Estimates only: a machine-learned model predicted what each named method would give, and no value below is a calculation or measurement. Some random noise has been added.

Q: What is the ML-DFT-r2SCAN work of separation for the TiN (001)/TaN (10-10) (tungsten carbide structure) interface with 11.9 atoms of S per square nanometre (remark: not checked against measurements)? A: about 0.11 J m⁻².
What does ML-DFT-r2SCAN give for the interface segregation energy (lowest-energy interface site minus semiconductor bulk site) of As occupying one Si site at the plane of contact between Yb3Si5 and SiGe (001) (remark: an idealized interface)? about -1.9 eV.
Entry for a complex of vanadium in an interstitial position and a zinc vacancy defect in zinc-blende ZnTe: ML-DFT-HSE06 complex binding energy (isolated defects minus complex) for neutral pair from neutral constituents = 3.7 eV.
For the P-on-Si substitution at the interface between LuSi and SiGe (001) (remark: an idealized interface), we find the ML-DFT-r2SCAN interfacial dopant segregation energy to be -0.3 eV.
If you need the capture energy (drop in energy on adding one neutral interstitial to the neutral cluster) for diamond-cubic Ge (Fd-3m) containing interstitial Ti attached to a dopant-vacancy complex of composition Se4V, ML-DFT-HSE06 gives 2.0 eV.
Estimated binding energy (positive if they attract) (between neutral defects) for a complex of substitutional C on the P site and an interstitial vanadium atom in GaP (gallium monophosphide) (ML-DFT-HSE06): about 2.10 eV.
Result for Al_Si–Zn_i in zinc-blende SiGe (F-43m, an ordered alloy), ML-DFT-HSE06 level, binding energy for neutral defects (positive = bound): 1.5 eV.
